Approximate values: calculated results with some random noise added.

Note that the approximate HSE06 migration energy (Em) for three-dimensional transport for Znᵢ diffusion in rock-salt magnesium oxide (Fm3̄m, +2 charge state) is 1.43 eV.
In this work, the metastable (3-/2-) charge transition level above the VBM for Va_{Hf} in orthorhombic hafnium oxide (Pca2₁) (remark: v_Hf can rearrange into a lower defect) at the approximate HSE06 level is about 1.35 eV.
Based on approximate r2SCAN, the unrelaxed W_sep for a crystalline Mo₃TiN₄ gate electrode on alumina, with 7 interfacial O atoms per nm² (remark: a learned potential made the glass) is estimated at about 2.83 J/m2.
For S in a void of the film (site 1, with 1 Ti, 3 Ge and 3 Si as neighbours) at a contact of amorphous Ti0.50(Si,Ge)0.50 on Si0.5Ge0.5, wide sample 3, we find the approximate r2SCAN (Ansatz, on VASP's structure) segregation energy ΔE_seg vs. bulk to be -2.18 eV.
Within approximate r2SCAN+rVV10, the unrelaxed work of adhesion for tin selenide monolayer in contact with zirconium silicon telluride comes to about 0.43 J/m2.
